Surrogate-model predictions

Crystal & Method & Ideal work of separation (W$_{sep}$) [J/m2] \\
\hline
iridium(111) (Fm$\bar{3}$m)/niobium ditelluride (20$\bar{1}$) (C2/m) stack & estimated r2SCAN+rVV10 & 1.78 \\